formula  space group  system  theory  remark  result
V2C/AlGaN2(0001) contact  -  -  ML-r²SCAN  -  interface energy 1.06 J/m²
Cu3GeZr2O9  No. 2  -  ML-r2SCAN+U  -  energy of formation -2.20 eV per atom
Ru2GaNb  No. 57  (010) face  ML-r2SCAN+rVV10  -  surface energy 2.61 J/m²
Tl2ZnIn4GaAgTe10  No. 111  -  ML-r2SCAN and r2SCAN+rVV10  -  static permittivity 20.4
TiSb/O-terminated diamond(110) contact  -  -  ML-r2SCAN with HSE06 band edges  this method failed a lab check  electron barrier 2.93 eV
Tl5V3O12  No. 230  -  ML-r2SCAN+U and HSE06  -  electronic permittivity 4.84
RaSeO4  No. 62  (001) face, from the bulk band edges  ML-r²SCAN  -  ionization potential 7.62 eV
Ba3AsSb2O9  P-3m1  -  ML-r²SCAN  -  energy of formation -2.13 eV per atom